Estimated by a model fitted to DFT

With ML-r²SCAN+rVV10, we obtain for t-ZrO2 (001) on top of thorium oxyselenide (001) a work of separation of 0.3 J m-2.

Calculations on YNi2 (111) on top of Na3OCl (110) with ML-r²SCAN+rVV10 (remark: this method failed a lab check: work of separation) yield a work of separation of 1.6 J m-2.

Calculations on Fm-3m KH(110) on I-42d ZnGeP2(101) with ML-r²SCAN+rVV10 yield a work of separation of 1.1 J m-2.

Calculations on silicon (110) on top of magnesium metavanadate (001) with ML-r²SCAN+rVV10 yield a work of separation of 1 J m-2.

With ML-r²SCAN+rVV10, we obtain for Cmcm HfTe5(010) on Fm-3m Pd(110) a work of separation of 1.9 J m-2.

Calculations on tungsten mononitride (10-12) on top of iridium (110) with ML-r²SCAN+rVV10 yield a work of separation of 5.7 J m-2.

Calculations on Pm-3m Pd3Sn(100) on Pm-3m NbIr3(111) with ML-r²SCAN+rVV10 yield a work of separation of 4.2 J m-2.

Calculations on niobium diboride (10-11) on top of SrAs (10-10) with ML-r²SCAN+rVV10 (remark: this method failed a lab check: work of separation) yield a work of separation of 1.7 J m-2.

Calculations on Cmcm LaRh(010) on Fm-3m Na2Se(111) with ML-r²SCAN+rVV10 (remark: this method failed a lab check: work of separation) yield a work of separation of 0.6 J m-2.

With ML-r²SCAN+rVV10, we obtain for P6/mmm YGa2(10-11) on R-3 CaSnO3(01-12) (remark: this method failed a lab check: work of separation) a work of separation of 1.7 J m-2.

With ML-r²SCAN+rVV10, we obtain for AlTi4N3 (0001) on top of cobalt monogermanide (100) a work of separation of 4.2 J m-2.

Calculations on CoGa3 (001) on top of Co2Al9 (001) with ML-r²SCAN+rVV10 yield a work of separation of 3.3 J m-2.

With ML-r²SCAN+rVV10, we obtain for platinum (100) on top of lead sulfide (111) (remark: this method failed a lab check: work of separation) a work of separation of 1.1 J m-2.

With ML-r²SCAN+rVV10, we obtain for PtSn (10-10) on top of cobalt disilicide (111) a work of separation of 1.9 J m-2.

Calculations on Ti4O5 (101) on top of ε-GaSe (0001) with ML-r²SCAN+rVV10 (remark: this method failed a lab check: work of separation) yield a work of separation of 1.5 J m-2.

With ML-r²SCAN+rVV10, we obtain for Cmmm Ta5B6(010) on Cc Ga2S3(010) (remark: this method failed a lab check: work of separation) a work of separation of 1.3 J m-2.